| Crystal | Functional | Remark | Result |
|---|---|---|---|
| a-La<sub>0.8</sub>Hf<sub>0.2</sub>O<sub>1.16</sub>N<sub>0.29</sub>/4H-SiC heterojunction | ML-r2SCAN with hybrid band edges | a learned potential made the glass; this method failed a lab check | conduction band discontinuity (La<sub>0.8</sub>Hf<sub>0.2</sub>O<sub>1.16</sub>N<sub>0.29</sub> relative to 4H-SiC) 0.05 eV |
| a-B<sub>0.8</sub>Er<sub>0.2</sub>O<sub>1.5</sub>/gallium nitride heterojunction | ML-r2SCAN with hybrid band edges | a learned potential made the glass; this method failed a lab check; 4f levels left out | conduction band discontinuity (B<sub>0.8</sub>Er<sub>0.2</sub>O<sub>1.5</sub> relative to GaN) 3.83 eV |
| a-Hf<sub>0.7</sub>Y<sub>0.3</sub>O<sub>1.85</sub>/gallium nitride heterojunction | ML-r2SCAN with hybrid band edges | a learned potential made the glass; this method failed a lab check | conduction band discontinuity (Hf<sub>0.7</sub>Y<sub>0.3</sub>O<sub>1.85</sub> relative to GaN) 1.77 eV |
| a-Sc<sub>0.5</sub>Ti<sub>0.5</sub>O<sub>1.27</sub>N<sub>0.32</sub>/germanium heterojunction | ML-r2SCAN with hybrid band edges | a learned potential made the glass; this method failed a lab check | conduction band discontinuity (Sc<sub>0.5</sub>Ti<sub>0.5</sub>O<sub>1.27</sub>N<sub>0.32</sub> relative to Ge) 1.30 eV |
| a-Ta<sub>0.8</sub>Si<sub>0.2</sub>O<sub>2.4</sub>/4H-SiC heterojunction | ML-r2SCAN with hybrid band edges | a learned potential made the glass; this method failed a lab check | conduction band discontinuity (Ta<sub>0.8</sub>Si<sub>0.2</sub>O<sub>2.4</sub> relative to 4H-SiC) 0.51 eV |
| a-Mg<sub>2</sub>Dy<sub>2</sub>O<sub>5</sub>/gallium phosphide heterojunction | ML-r2SCAN with hybrid band edges | a learned potential made the glass; this method failed a lab check; 4f levels left out | conduction band discontinuity (Mg<sub>2</sub>Dy<sub>2</sub>O<sub>5</sub> relative to GaP) 1.12 eV |
| a-Zr<sub>0.7</sub>Ge<sub>0.3</sub>O<sub>2</sub>/gallium nitride heterojunction | ML-r2SCAN with hybrid band edges | a learned potential made the glass; this method failed a lab check | conduction band discontinuity (Zr<sub>0.7</sub>Ge<sub>0.3</sub>O<sub>2</sub> relative to GaN) 1.57 eV |
| a-Tm<sub>0.7</sub>Mg<sub>0.3</sub>O<sub>1.35</sub>/gallium nitride heterojunction | ML-r2SCAN with hybrid band edges | a learned potential made the glass; this method failed a lab check; 4f levels left out | conduction band discontinuity (Tm<sub>0.7</sub>Mg<sub>0.3</sub>O<sub>1.35</sub> relative to GaN) 1.32 eV |